Estimated by a model fitted to DFT

ZrTe2(0001)/LiZnN(100) / estimated r2SCAN+rVV10 (remark: this method failed a lab check: work of separation) / work of separation per unit area: 0.6 J/m²
P-3m1 PtS2(0001) on Fm-3m Mg2Ge(110) / estimated r2SCAN+rVV10 / work of separation per unit area: 0.7 J/m²
Ta3Al2C(110)/Pd(111) / estimated r2SCAN+rVV10 / work of separation per unit area: 5.2 J/m²
Fd-3m ZnFe2O4(100) on R-3m KYS2(10-14) / estimated r2SCAN+rVV10 / work of separation per unit area: 1.3 J/m²
TaS2(0001)/CaSe(100) / estimated r2SCAN+rVV10 (remark: this method failed a lab check: work of separation) / work of separation per unit area: 0.4 J/m²
AlB2(0001)/InTe(111) / estimated r2SCAN+rVV10 / work of separation per unit area: 1.1 J/m²
P63/mmc Mo2GaC(0001) on I4/mcm Co2B(211) / estimated r2SCAN+rVV10 / work of separation per unit area: 5.5 J/m²
Cu(100)/Cu2HgGeS4(110) / estimated r2SCAN+rVV10 (remark: this method failed a lab check: work of separation) / work of separation per unit area: 1.8 J/m²